Values estimated by a neural network for real and hypothetical materials:

compound	space group	theory	ε_2^inter(1.5 eV)
Sr3Sc2Ga5Ag2Sb4	Cm	ML-r²SCAN	21
PdNiSb4	P2/m	ML-r²SCAN	37